- melt-quenched amorphous Bi–B–Al–O (30.8 at.% Bi, 4.8 at.% B, 4.4 at.% Al and 60 at.% O): ML-r²SCAN with HSE06's shift (remark: a learned potential made the glass; this method failed a lab check) predicted Tauc gap energy E$_T$ 3.2 eV